At the ML-r2SCAN with HSE06's shift level, amorphous Mo84Sr16 oxide (remark: a learned potential made the glass; this method failed a lab check) shows a predicted Tauc gap energy ET of 4.07 eV.
At the ML-r2SCAN with HSE06's shift level, amorphous Ga78Co14P8 oxide (remark: a learned potential made the glass; this method failed a lab check) shows a predicted Tauc gap energy ET of 3.82 eV.